Properties predicted by machine learning.

Calculations on C9H13ClNb2O2 [#2] with ML-r2SCAN+rVV10 yield an effective hole mass of 13 m_e.
Calculations on Y2CuS4 [P21/c] with ML-r2SCAN+rVV10 yield an effective hole mass of 1.8 m_e.